* La0.5Y0.5Al0.75Sc0.25O3/SrHfO3 (substrate: KNbO3(001)): an ML model of a dielectric-dependent hybrid + spin-orbit coupling (remark: this method failed a lab check) electron barrier from La0.5Y0.5Al0.75Sc0.25O3 into SrHfO3 -0.71 eV
* LaAlxY1−xO3 (x = 0.5)/BaxSr1−xTiO3 (x = 0.5) (substrate: BiAl0.25Sc0.75O3(001)): an ML model of a dielectric-dependent hybrid + spin-orbit coupling (remark: this method failed a lab check) electron barrier from LaAl0.5Y0.5O3 into Ba0.5Sr0.5TiO3 -3.20 eV
* KTa0.5Sb0.5O3/SrZrO3 on Sr0.5Ca0.5SnO3(001): an ML model of a dielectric-dependent hybrid + spin-orbit coupling (remark: this method failed a lab check) electron barrier from KTa0.5Sb0.5O3 into SrZrO3 1.02 eV
* BaHf0.25Sn0.75O3/BaSnO3 on SrZr0.75Ti0.25O3(001): an ML model of a dielectric-dependent hybrid + spin-orbit coupling (remark: this method failed a lab check) electron barrier from BaHf0.25Sn0.75O3 into BaSnO3 -1.49 eV
* YxBi1−xScO3 (x = 0.5)/KxAg1−xNbO3 (x = 0.5) (substrate: KTaO3(001)): an ML model of a dielectric-dependent hybrid + spin-orbit coupling (remark: this method failed a lab check) electron barrier from Y0.5Bi0.5ScO3 into K0.5Ag0.5NbO3 -2.04 eV
* β-Al1.5In0.25Ga0.25O3/β-Al0.75In0.5Ga0.75O3 on β-Ga2O3(010): an ML model of a dielectric-dependent hybrid + spin-orbit coupling (remark: this method failed a lab check) electron barrier from β-Al1.5In0.25Ga0.25O3 into β-Al0.75In0.5Ga0.75O3 -1.01 eV
* LaScO3/CaxPb1−xZrO3 (x = 0.5) (substrate: BaSnO3(001)): an ML model of a dielectric-dependent hybrid + spin-orbit coupling (remark: this method failed a lab check) electron barrier from LaScO3 into Ca0.5Pb0.5ZrO3 -0.75 eV
* β-AlScO3/β-Al1.25In0.5Ga0.25O3 on β-Al0.5Ga1.5O3(010): an ML model of a dielectric-dependent hybrid + spin-orbit coupling (remark: this method failed a lab check) electron barrier from β-AlScO3 into β-Al1.25In0.5Ga0.25O3 -1.54 eV
* SrSnxTi1−xO3 (x = 0.5)/YScxIn1−xO3 (x = 0.25) (substrate: SrTiO3(001)): an ML model of a dielectric-dependent hybrid + spin-orbit coupling (remark: this method failed a lab check) electron barrier from SrSn0.5Ti0.5O3 into YSc0.25In0.75O3 0.64 eV
* KxNa1−xTaO3 (x = 0.5)/Sr0.5Pb0.5Hf0.75Ti0.25O3 (substrate: SrTiO3(001)): an ML model of a dielectric-dependent hybrid + spin-orbit coupling (remark: this method failed a lab check) electron barrier from K0.5Na0.5TaO3 into Sr0.5Pb0.5Hf0.75Ti0.25O3 0.67 eV
* KTaxNb1−xO3 (x = 0.5)/LaxBi1−xGaO3 (x = 0.5) (substrate: BiAl0.25Sc0.75O3(001)): an ML model of a dielectric-dependent hybrid + spin-orbit coupling (remark: this method failed a lab check) electron barrier from KTa0.5Nb0.5O3 into La0.5Bi0.5GaO3 1.44 eV
* PbHfxTi1−xO3 (x = 0.25)/NaSbO3 (substrate: KTa0.5Nb0.5O3(001)): an ML model of a dielectric-dependent hybrid + spin-orbit coupling (remark: this method failed a lab check) electron barrier from PbHf0.25Ti0.75O3 into NaSbO3 -1.32 eV